Surrogate-model predictions

Within estimated r2SCAN+rVV10, cubic NbO(100) on D03 LaMg3(100) is found to have a work of separation of 2.05 J/m². CoAl(110) on Sc2O3(110) (bixbyite structure) was studied in estimated r2SCAN+rVV10 (remark: this method failed a lab check: a work of adhesion's change between two substrates), where its work of separation equals 1.16 J/m². Within estimated r2SCAN+rVV10, cubic K2Pt(110) on chalcopyrite CuInTe2(110) is found to have a work of separation of 0.92 J/m². cubic Fe(110) on orthorhombic Ru2Si(001) was studied in estimated r2SCAN+rVV10, where its work of separation equals 4.29 J/m². Within estimated r2SCAN+rVV10, P63/mmc Ru(10-11) on Pm-3m AuZn(100) is found to have a work of separation of 3.78 J/m². Within estimated r2SCAN+rVV10, hexagonal Ta2GaC(0001) on tetragonal Ga2Te5(101) (remark: this method failed a lab check: work of separation) is found to have a work of separation of 3.02 J/m². cubic MgAg(100) on rhombohedral NdAlO3(01-12) was studied in estimated r2SCAN+rVV10 (remark: this method failed a lab check: work of separation), where its work of separation equals 1.15 J/m². Within estimated r2SCAN+rVV10, α-MoB(001) on tetragonal Ti5Si4(001) is found to have a work of separation of 3.96 J/m². Within estimated r2SCAN+rVV10, tetragonal CdGeAs2(100) on sulvanite-type Cu3TaTe4(100) is found to have a work of separation of 0.71 J/m². Within estimated r2SCAN+rVV10, I4/mmm TiAl3(101) on P63/mmc Dy(10-11) is found to have a work of separation of 2.79 J/m². Within estimated r2SCAN+rVV10, trigonal Ti2O(0001) on cubic HoTl(111) is found to have a work of separation of 3.09 J/m². hexagonal Ta2AlC(0001) on hexagonal Mo2GaC(0001) was studied in estimated r2SCAN+rVV10, where its work of separation equals 6.84 J/m². B-terminated VB2(0001) covered by Re(0001) was studied in estimated r2SCAN+rVV10 (remark: this method has passed no lab check, and failed one on pairs that react), where its work of separation equals 4.88 J/m². Within estimated r2SCAN+rVV10, hexagonal Pd2Ge(11-21) on skutterudite CoSb3(110) (remark: this method failed a lab check: work of separation) is found to have a work of separation of 2.07 J/m². Within estimated r2SCAN+rVV10, tetragonal ZrSiS(001) on cubic Na2Se(111) (remark: this method failed a lab check: work of separation) is found to have a work of separation of 0.27 J/m². tetragonal Ta3B2(100) on rhombohedral Y2C(0001) was studied in estimated r2SCAN+rVV10, where its work of separation equals 2.96 J/m². Within estimated r2SCAN+rVV10, fcc Co(100) on rhombohedral SrZrN2(10-14) (remark: this method failed a lab check: work of separation) is found to have a work of separation of 1.17 J/m². Within estimated r2SCAN+rVV10, Pm-3m YbHg(100) on Pm-3m TiRu(111) is found to have a work of separation of 2.97 J/m². Within estimated r2SCAN+rVV10, hexagonal NbN(10-10) on cubic Pd3Sn(100) is found to have a work of separation of 2.45 J/m². antifluorite Rh2P(111) on MoSi2-type TaNi2(110) was studied in estimated r2SCAN+rVV10, where its work of separation equals 3.55 J/m². Within estimated r2SCAN+rVV10, hexagonal LaZn5(0001) on bcc Ta(111) is found to have a work of separation of 3.65 J/m². hexagonal Tc(10-10) on rhombohedral LaAlO3(01-12) was studied in estimated r2SCAN+rVV10 (remark: this method failed a lab check: work of separation), where its work of separation equals 1.57 J/m². Within estimated r2SCAN+rVV10, mullite-type Bi2Al4O9(100) on tetragonal CuAlS2(101) is found to have a work of separation of 0.75 J/m². Within estimated r2SCAN+rVV10, hexagonal BaAg5(10-10) on hexagonal ZrB2(10-11) is found to have a work of separation of 1.92 J/m². orthorhombic BiVO4(010) on hexagonal GaN(11-20) was studied in estimated r2SCAN+rVV10, where its work of separation equals 1.49 J/m². orthorhombic Ni2Ge(001) on hexagonal Ru(10-10) was studied in estimated r2SCAN+rVV10, where its work of separation equals 4.34 J/m². cubic SrMg(100) on PbFCl-type LaSF(001) was studied in estimated r2SCAN+rVV10 (remark: this method failed a lab check: work of separation), where its work of separation equals 0.97 J/m². Pm-3m LaSn3(100) on Im-3m Mo(100) was studied in estimated r2SCAN+rVV10, where its work of separation equals 3.23 J/m². tetragonal Ta2Ni(211) on tetragonal YSi2(103) was studied in estimated r2SCAN+rVV10, where its work of separation equals 3.99 J/m². Pnma Ru2Si(010) on Pnma GeS(001) was studied in estimated r2SCAN+rVV10 (remark: this method failed a lab check: work of separation), where its work of separation equals 1.81 J/m². Within estimated r2SCAN+rVV10, P-3m1 Sc2C(0001) on I41/amd Mg2NF(001) (remark: this method failed a lab check: work of separation) is found to have a work of separation of 1.41 J/m². rock-salt ThSe(100) on InSe(0001) [P6_3/mmc] was studied in estimated r2SCAN+rVV10 (remark: this method failed a lab check: work of separation), where its work of separation equals 0.46 J/m².